Surrogate-model predictions

Within surrogate HSE06, interstitial Sb in the +5 charge state in LiTaO3 (R3c) (rhombohedral) is found to have a rate-limiting migration barrier of 3.51 eV.
Within ML-r2SCAN, Mn in interstitial configuration [+2] in zinc-blende CdTe is found to have a migration energy of 0.56 eV.
Interstitial Sb diffusion in MgO (Fm-3m) (rock-salt, charge +1) was studied in ML-r2SCAN, where its migration energy equals 0.82 eV.
Sb in interstitial configuration [+1] in Al2O3 (corundum) was studied in surrogate r2SCAN, where its hopping barrier for long-range diffusion equals 2.12 eV.
C-site S with an adjacent C vacancy carrying total charge -2 in SiC (F-43m) (3C) was studied in ML-HSE06, where its kinetic barrier to long-range diffusion equals 4.09 eV.
The +1 state of Ta(Zn) diffusing via V(Zn) in ZnS (F-43m) (zinc-blende) was studied in ML-estimated r2SCAN, where its hopping barrier for long-range diffusion equals 1.69 eV.
Vanadium migration by the interstitial mechanism in CaF2 (Fm-3m) (fluorite-type, charge +2) was studied in ML-r2SCAN meta-GGA, where its migration barrier equals 2.06 eV.
P migration by the interstitial mechanism in Y2O3 (Ia-3) (bixbyite, charge +5) was studied in ML-r2SCAN, where its activation energy for migration equals 2.7 eV.